Predictions of a model fitted to DFT for known or invented materials (not calculations).

Calculations on Rb4CaU3N8 (space group R-3m) with ML-r2SCAN yield an effective mass of electrons of 4.2 m_0.